1. Al₂Au₆Y₃ [No. 229], neutral V(Au), Au-rich regime: ML-r2SCAN E_f 1.54 eV